An isolated Pd solute atom in Zn (zinc metal) (space group Im-3m) was studied in ML-r2SCAN, where its enthalpy of dissolution of the solute from its elemental form equals -1.01 eV.
wurtz-stannite Cu2MgSiS4(110) contacted by B2 HoMg(100) was studied in ML-r2SCAN+rVV10 with HSE06 band edges (remark: this method failed a lab check; 4f levels left out), where its n-type barrier height equals 1.24 eV.
Ba2SrFeCo2C3 (space group I-4) was studied in ML-r2SCAN, where its bulk modulus K equals 67 GPa.
Within ML-r2SCAN+rVV10, a-C22N44Hf22H12 (mass density 2.897 g cm⁻³) (remark: a learned potential made the glass) is found to have a Young's modulus (Y) of 286 GPa.
Within ML-r2SCAN+U, LuCoB2O6 (space group P-1) is found to have a shear modulus of elasticity of 91 GPa.
Within ML-r2SCAN with HSE06's shift, a-Si0.75B0.16Ca0.09O0.579N0.834 (remark: a learned potential made the glass; this method failed a lab check) is found to have an estimated E_Tauc of 4.90 eV.
amorphous Sm0.6Sr0.4O1.3 on InAs was studied in ML-r2SCAN with hybrid band edges (remark: a learned potential made the glass; this method failed a lab check; 4f levels left out), where its ΔE_c (Sm0.6Sr0.4O1.3 relative to InAs) equals 2.78 eV.
amorphous 70.1SiO2-9B2O3-16.9TiO2-4Al2O3 (mol%) was studied in ML-r2SCAN+rVV10 (remark: a learned potential made the glass), where its formation energy E_f equals -2.95 eV per atom.
amorphous ZrO2 with a Tc3Pt overlayer was studied in ML-r2SCAN (remark: a learned potential made the glass; this method failed a lab check), where its Φ_m,eff equals 4.41 eV.
NiF3Si4 (space group P21/m) was studied in ML-r2SCAN, where its formation energy equals -1.48 eV per atom.
Within ML-r2SCAN+rVV10, the interface between Ce(001) and ZrSiO4(100) (remark: this method failed a lab check) is found to have an interfacial work of separation of 1.40 J m-2.
Within ML-r2SCAN+rVV10, a film of tetragonal Co2B(101) on orthorhombic TiSi(110) (remark: this method failed a lab check) is found to have an interfacial work of separation of 4.02 J m-2.
Within ML-HSE06+SOC, the Zn0.75Mg0.25S0.5Se0.5–GaSb0.625As0.375 heterointerface, coherently strained to (001)-oriented GaAs0.5625Sb0.4375 (remark: this method failed a lab check) is found to have a ΔE_c (GaAs0.375Sb0.625 relative to Zn0.75Mg0.25S0.5Se0.5) of -0.08 eV.
C20H40CuN6O6 (space group P-1) was studied in ML-r2SCAN+rVV10, where its m_h equals 25.3 mₑ.
Within ML-r2SCAN+rVV10 with HSE06 band edges, Tl(0001) on Sc2Si2O7(111) (thortveitite structure) is found to have an n-type barrier height of 1.82 eV.
Within ML-HSE06, a-As16S84 (remark: a learned potential made the glass) is found to have an estimated bandgap energy with band tails omitted of 3.00 eV.